Estimated by a model fitted to DFT

compound, system, method, migration barrier [eV]
zircon-type HfSiO4, "W interstitial migration, triply positive", ML-predicted r²SCAN, 1.11